Estimated by a model fitted to DFT

Within surrogate r²SCAN+rVV10, RbErO2(0001)/InN(0001)A is found to have a work of separation of 0.62 J/m².